Surrogate-model predictions

According to ML-HSE06, Al on Hf's site next to Fe on Hf's site in polar orthorhombic HfO2 (remark: shallow levels aren't counted) has a thermodynamic +2/+1 level above the valence band of 0.36 eV.
At the surrogate HSE06 level, a chlorine atom occupying an oxygen site next to a gallium atom occupying an oxygen site in corundum (Al2O3) (remark: shallow levels aren't counted) shows a transition level above valence band (0/-1) of 5.89 eV.
At the ML-HSE06 level, Ge on the Sn sublattice in the first coordination shell of one F atom in an interstitial position in rutile SnO2 (remark: shallow levels aren't counted) shows a transition level above valence band (0/-1) of 1.24 eV.
According to estimated HSE06, La on Ga's site next to interstitial Ga in wurtzite GaN (remark: shallow levels aren't counted) has a position of the +3/+1 level above the VBM of 2.25 eV.
At the ML-estimated HSE06 level, Li on Al's site next to interstitial N in wurtzite AlN (remark: shallow levels aren't counted) shows a -2/-3 ionization level above the VBM of 4.35 eV.
According to ML-estimated HSE06, the Nb_Ga-Cl_i pair in zinc-blende GaAs (space group F-43m) (remark: shallow levels aren't counted) has a (+2/+1) level measured from the valence band maximum of 0.1 eV.
At the ML-estimated HSE06 level, a F_C substitution paired with a chlorine interstitial in diamond (remark: shallow levels aren't counted) shows a +2/+1 thermodynamic level (from VBM) of 0.76 eV.
At the ML-predicted HSE06 level, Sb substituting for C and Cd on the C sublattice side by side in 4H-SiC (space group P63mc) (remark: shallow levels aren't counted) shows a thermodynamic +1/0 level above the valence band of 1.3 eV.
According to ML-estimated HSE06, a nearest-neighbor pair of a Zn atom occupying a Mo site and substitutional Nb on the Mo sublattice in 2H-MoS2 (space group P63/mmc) (remark: shallow levels aren't counted) has a transition level above valence band (-2/-3) of 1.17 eV.
At the ML-estimated HSE06 level, the Cl_Si-C_i complex in silicon (remark: shallow levels aren't counted) shows a ε(+1/0) − E_V of 1 eV.
At the surrogate HSE06 level, tungsten replacing a zirconium atom paired with tungsten substituting for zirconium in zircon (ZrSiO4) (remark: shallow levels aren't counted) shows a transition level above valence band (0/-1) of 5.4 eV.
At the surrogate HSE06 level, Cd at a site normally held by Zr and the O interstitial on neighbouring sites in m-ZrO2 (remark: shallow levels aren't counted) shows a ε(+1/0) − E_V of 0.81 eV.
According to ML-HSE06, Sc on the Ga site beside Mn replacing a Ga atom in β-Ga2O3 (space group C2/m) (remark: shallow levels aren't counted) has a thermodynamic +2/+1 level above the valence band of 0.54 eV.
At the surrogate HSE06 level, a complex of the Zn vacancy and an empty Ga lattice site at nearest-neighbour separation in InGaZnO4 (space group P2/m) (an ordered alloy) (remark: shallow levels aren't counted) shows a -2/-4 charge-state transition energy above the VBM of 2.34 eV.
At the surrogate HSE06 level, a nearest-neighbor pair of a H interstitial and Cd in place of one Si atom in α-quartz SiO2 (remark: shallow levels aren't counted) shows a +1/0 thermodynamic level (from VBM) of 0.79 eV.
According to ML-HSE06, a complex of substitutional Na on the Hf sublattice and a V_O vacancy in Hf0.5Zr0.5O2 in hafnia's polar orthorhombic form, with Hf and Zr in alternate (001) planes (remark: shallow levels aren't counted) has a thermodynamic +2/+1 level above the valence band of 0.65 eV.
At the surrogate HSE06 level, Ga at a Se site next to Li in place of one W atom in bulk 2H-WSe2 (remark: shallow levels aren't counted) shows a -1/-2 charge-state transition energy above the VBM of 1.02 eV.
At the surrogate HSE06 level, a Li atom at an interstitial site beside an As atom occupying a N site in bulk hexagonal BN (remark: shallow levels aren't counted) shows a transition level for +2/+1 relative to the VBM of 0.12 eV.
At the ML-estimated HSE06 level, the first-neighbour pair formed by interstitial H and the La-on-Hf substitution in zircon-type HfSiO4 (remark: shallow levels aren't counted) shows a location of ε(+1/0) above the valence band edge of 0.18 eV.
According to ML-predicted HSE06, the 1NN complex of interstitial Cr with Zr occupying one Ti site in anatase TiO2 (remark: shallow levels aren't counted) has a transition level above valence band (+4/+3) of 1.52 eV.
According to estimated HSE06, Re on Be's site next to interstitial Co in alpha-BeO (remark: shallow levels aren't counted) has a transition level above valence band (+4/+3) of 2.66 eV.